Mg₂Sc₄NbW₂N₁₁ (P-1, No. 2) was studied in ML-r2SCAN meta-GGA, where its net spin moment equals 0.000 μ_B/atom.
Within ML-r2SCAN meta-GGA, BaSc(PO₄)₂ (P4₂/ncm, No. 138) is found to have a net spin moment of 0.090 μ_B/atom.
Mg₂(BO₃)(OH) (Pnma, No. 62) was studied in ML-r²SCAN+rVV10, where its net spin moment equals 0.000 μ_B/atom.
Ca4CoN2O2 (I4/mmm) was studied in ML-vdW-DF3-opt2, where its net spin moment equals 0.000 μ_B/atom.